Calculated results with some random noise added

Co in P63/mmc, Ti migration by the vacancy mechanism, hcp, on Co's site, paired with a vacancy of Co by approximate r²SCAN → ΔE_m for 3D migration 1.23 eV